Estimated by a model fitted to DFT

crystal & space group & case & theory & result \\
\hline
2H-tungsten diselenide & - & Cu$_\text{W}$–O$_\text{Se}$ complex & surrogate HSE06 & pair binding energy (energy cost of separating the pair) for (Cu$_\text{W}$-O$_\text{Se}$)$^{-2}$ formed from Cu$_\text{W}^{-2}$ + O$_\text{Se}^{0}$ 0.32 eV \\
gallium(III) nitride & - & Li$_\text{Ga}$–Cl$_\text{i}$ complex & surrogate HSE06 & pair binding energy (energy cost of separating the pair) for (Li$_\text{Ga}$-Cl$_\text{i}$)$^{+1}$ formed from Li$_\text{Ga}^{0}$ + Cl$_\text{i}^{+1}$ 2.06 eV \\
hexagonal lanthanum(III) oxide & - & Ag$_\text{La}$–H$_\text{i}$ complex & ML-predicted HSE06 & pair binding energy (energy cost of separating the pair) for (Ag$_\text{La}$-H$_\text{i}$)$^{+1}$ formed from Ag$_\text{La}^{0}$ + H$_\text{i}^{+1}$ 0.65 eV \\
α-quartz silicon dioxide & P3$_2$21 & C$_\text{i}$–Na$_\text{i}$ complex & surrogate HSE06 & pair binding energy (energy cost of separating the pair) for (C$_\text{i}$-Na$_\text{i}$)$^{+2}$ formed from C$_\text{i}^{+1}$ + Na$_\text{i}^{+1}$ -0.8 eV \\
zinc-blende SiGe & F-43m & C on Si's site next to O on Si's site, an ordered alloy & ML-HSE06 & pair binding energy (energy cost of separating the pair) for (C$_\text{Si}$-O$_\text{Si}$)$^{-2}$ formed from C$_\text{Si}^{0}$ + O$_\text{Si}^{-2}$ 0.33 eV \\
cubic scandium(III) oxide & - & S$_\text{O}$–Zr$_\text{Sc}$ complex & estimated HSE06 & pair binding energy (energy cost of separating the pair) for E$_F$ at midgap 0.08 eV \\
gallium(III) arsenide & - & F$_\text{As}$–Li$_\text{i}$ complex & surrogate HSE06 & pair binding energy (energy cost of separating the pair) for (F$_\text{As}$-Li$_\text{i}$)$^{+1}$ formed from F$_\text{As}^{0}$ + Li$_\text{i}^{+1}$ 0.53 eV \\
monoclinic hafnium dioxide & - & Fe$_\text{Hf}$–Y$_\text{Hf}$ complex & ML-predicted HSE06 & pair binding energy (energy cost of separating the pair) for (Fe$_\text{Hf}$-Y$_\text{Hf}$)$^{0}$ formed from Fe$_\text{Hf}^{+1}$ + Y$_\text{Hf}^{-1}$ 0.46 eV \\
wurtzite AlN & P63mc & Te on N's site next to Zr on Al's site & ML-estimated HSE06 & pair binding energy (energy cost of separating the pair) for (Te$_\text{N}$-Zr$_\text{Al}$)$^{+3}$ formed from Te$_\text{N}^{+2}$ + Zr$_\text{Al}^{+1}$ -0.68 eV \\
cubic yttrium(III) oxide & - & C$_\text{O}$–H$_\text{i}$ complex & ML-estimated HSE06 & pair binding energy (energy cost of separating the pair) for E$_F$ at the CBM -0.44 eV \\
rutile SnO2 & P42/mnm & Ga on Sn's site next to interstitial Cu & estimated HSE06 & pair binding energy (energy cost of separating the pair) for (Ga$_\text{Sn}$-Cu$_\text{i}$)$^{+2}$ formed from Ga$_\text{Sn}^{0}$ + Cu$_\text{i}^{+2}$ 1.4 eV \\
rutile (titania) & - & Al$_\text{Ti}$–Br$_\text{O}$ complex & surrogate HSE06 & pair binding energy (energy cost of separating the pair) for E$_F$ at midgap 0.35 eV \\
silicon & - & Cr$_\text{i}$–Li$_\text{i}$ complex & ML-predicted HSE06 & pair binding energy (energy cost of separating the pair) for (Cr$_\text{i}$-Li$_\text{i}$)$^{+2}$ formed from Cr$_\text{i}^{+1}$ + Li$_\text{i}^{+1}$ -0.17 eV \\
α-SnO & P4/nmm & Be on Sn's site next to Be on Sn's site & ML-predicted HSE06 & pair binding energy (energy cost of separating the pair) for neutral defects 0.36 eV \\
tetragonal germanium oxide & - & Sr$_\text{Ge}$–Ti$_\text{Ge}$ complex & ML-estimated HSE06 & pair binding energy (energy cost of separating the pair) for E$_F$ at the VBM 0.3 eV \\
HZO & Pc & Si$_\text{Hf}$–Co$_\text{i}$ complex, an ordered alloy & estimated HSE06 & pair binding energy (energy cost of separating the pair) for (Si$_\text{Hf}$-Co$_\text{i}$)$^{-1}$ formed from Si$_\text{Hf}^{-1}$ + Co$_\text{i}^{0}$ 1.24 eV \\
3C-silicon carbide & - & P$_\text{Si}$–Zn$_\text{Si}$ complex & ML-predicted HSE06 & pair binding energy (energy cost of separating the pair) for neutral defects 2.39 eV \\
sapphire (aluminium oxide) & - & P$_\text{Al}$–Va$_\text{Al}$ complex & ML-predicted HSE06 & pair binding energy (energy cost of separating the pair) for neutral defects 9 eV \\
β-Ga2O3 & C2/m & W on Ga's site next to interstitial H & ML-estimated HSE06 & pair binding energy (energy cost of separating the pair) for (W$_\text{Ga}$-H$_\text{i}$)$^{+3}$ formed from W$_\text{Ga}^{+2}$ + H$_\text{i}^{+1}$ -0.68 eV \\
zinc-blende InP & F-43m & Mn on In's site next to Ti on In's site & estimated HSE06 & pair binding energy (energy cost of separating the pair) for E$_F$ at the CBM 0.13 eV \\
germanium & - & P$_\text{Ge}$–Cu$_\text{i}$ complex & ML-predicted HSE06 & pair binding energy (energy cost of separating the pair) for E$_F$ at midgap -0.31 eV \\
monoclinic zirconium oxide & P2$_1$/c & Sr$_\text{Zr}$–Te$_\text{O}$ complex & estimated HSE06 & pair binding energy (energy cost of separating the pair) for (Sr$_\text{Zr}$-Te$_\text{O}$)$^{0}$ formed from Sr$_\text{Zr}^{-2}$ + Te$_\text{O}^{+2}$ 1.7 eV \\
2H-molybdenum(IV) sulfide & - & Ge$_\text{Mo}$–Zn$_\text{Mo}$ complex & ML-predicted HSE06 & pair binding energy (energy cost of separating the pair) for (Ge$_\text{Mo}$-Zn$_\text{Mo}$)$^{0}$ formed from Ge$_\text{Mo}^{0}$ + Zn$_\text{Mo}^{0}$ 0.38 eV \\
MgO & Fm-3m & Nb on Mg's site next to interstitial H & estimated HSE06 & pair binding energy (energy cost of separating the pair) for (Nb$_\text{Mg}$-H$_\text{i}$)$^{+2}$ formed from Nb$_\text{Mg}^{+1}$ + H$_\text{i}^{+1}$ 0.06 eV \\
diamond (carbon) & - & F$_\text{C}$–S$_\text{C}$ complex & estimated HSE06 & pair binding energy (energy cost of separating the pair) for E$_F$ at the CBM 6.77 eV \\
alpha-calcium fluoride & - & C$_\text{i}$–F$_\text{i}$ complex & surrogate HSE06 & pair binding energy (energy cost of separating the pair) for (C$_\text{i}$-F$_\text{i}$)$^{+3}$ formed from C$_\text{i}^{+4}$ + F$_\text{i}^{-1}$ 3.1 eV \\
IGZO & P2/m & La$_\text{Zn}$–Va$_\text{In}$ complex, an ordered alloy & ML-predicted HSE06 & pair binding energy (energy cost of separating the pair) for (La$_\text{Zn}$-Va$_\text{In}$)$^{+1}$ formed from La$_\text{Zn}^{+1}$ + Va$_\text{In}^{0}$ 0.75 eV \\
β-silicon nitride & P6$_3$/m & Se$_\text{N}$–Zn$_\text{Si}$ complex & ML-HSE06 & pair binding energy (energy cost of separating the pair) for (Se$_\text{N}$-Zn$_\text{Si}$)$^{0}$ formed from Se$_\text{N}^{+1}$ + Zn$_\text{Si}^{-1}$ 1.45 eV \\